Machine-learning estimates, not calculations

When the lithium–arsenic complex (Li$_{i}$–As$_{Al}$) in sapphire (Al$_2$O$_3$) is calculated with estimated HSE06, the pairing energy (energy released on pairing) for Fermi energy at mid-gap is 0.28 eV. When the copper–carbon complex (Cu$_{i}$–C$_{O}$) in monoclinic Ga$_2$O$_3$ is calculated with ML-estimated HSE06, the pairing energy (energy released on pairing) for (C$_{O}$-Cu$_{i}$)$^{3+}$ formed from C$_{O}^{2+}$ + Cu$_{i}^{1+}$ is -0.01 eV.